Surrogate-model predictions

Task: estimate the surrogate r²SCAN+rVV10 result for Fm-3m Al (100) with a P21/m Nb2Se3 (10-1) overlayer.
Answer: W_sep 0.7 J m-2

Task: estimate the surrogate r²SCAN+rVV10 result for P-31c Ti3O (10-10) with a P42/mnm MoO2 (100) overlayer.
Answer: W_sep 3.4 J m-2